# Learned estimates of DFT results (not calculations)

Calculations on melt-quenched amorphous (TeO2)0.55(BaO)0.45 with ML-r²SCAN+rVV10 (remark: a learned potential made the glass) yield a Young's modulus (Y) of 32 GPa.
With ML-r²SCAN+rVV10, we obtain for melt-quenched amorphous Hf13As44Se43 (at.%) (remark: a learned potential made the glass) a Young's modulus (Y) of 25 GPa.
With ML-r²SCAN+rVV10, we obtain for amorphous Zr52Bi48 oxide (remark: a learned potential made the glass) a Young's modulus (Y) of 79 GPa.
Calculations on melt-quenched amorphous Sc2O3–SiO2 (66.7 mol% Sc2O3, 33.3 mol% SiO2) with ML-r²SCAN+rVV10 (remark: a learned potential made the glass) yield a Young's modulus (Y) of 122 GPa.
With ML-r²SCAN+rVV10, we obtain for melt-quenched amorphous (In2O3)0.515(HfO2)0.485 (remark: a learned potential made the glass) a Young's modulus (Y) of 117 GPa.
With ML-r2SCAN, we obtain for a-Co69Ga21B10 (at.%) (remark: a learned potential made the glass; the modulus is about 15% above a fully relaxed glass's) a Young's modulus (Y) of 140 GPa.
Calculations on melt-quenched amorphous SiO2–ZrO2 (74 mol% SiO2, 26 mol% ZrO2) with ML-r²SCAN+rVV10 (remark: a learned potential made the glass) yield a Young's modulus (Y) of 68 GPa.
Calculations on melt-quenched amorphous W0.51Hf0.49O2.33N0.12 with ML-r²SCAN+rVV10 (remark: a learned potential made the glass) yield a Young's modulus (Y) of 70 GPa.
With ML-r²SCAN+rVV10, we obtain for melt-quenched amorphous In2O3–ZnO–SnO2 (33.3 mol% In2O3, 38.7 mol% ZnO, 28 mol% SnO2) (remark: a learned potential made the glass) a Young's modulus (Y) of 109 GPa.
With ML-r2SCAN, we obtain for a-Zr52Mo48 (at.%) (remark: a learned potential made the glass; the modulus is about 15% above a fully relaxed glass's) a Young's modulus (Y) of 88 GPa.
Calculations on amorphous Y82Al12Ti6 oxide with ML-r²SCAN+rVV10 (remark: a learned potential made the glass) yield a Young's modulus (Y) of 116 GPa.
With ML-r²SCAN+rVV10, we obtain for melt-quenched amorphous (ZnO)0.58(SnO2)0.22(SiO2)0.2 (remark: a learned potential made the glass) a Young's modulus (Y) of 97 GPa.
With ML-r²SCAN+rVV10, we obtain for amorphous Hf68Nb18Bi14 oxide (remark: a learned potential made the glass) a Young's modulus (Y) of 119 GPa.
With ML-r²SCAN+rVV10, we obtain for amorphous B30Al29Ge27P14 oxide (remark: a learned potential made the glass) a Young's modulus (Y) of 56 GPa.
Calculations on melt-quenched amorphous Ge33Sb35Te32 (at.%) with ML-r²SCAN+rVV10 (remark: a learned potential made the glass) yield a Young's modulus (Y) of 32 GPa.
With ML-r²SCAN+rVV10, we obtain for amorphous Sb12Ga14Se67Te7 (remark: a learned potential made the glass) a Young's modulus (Y) of 20 GPa.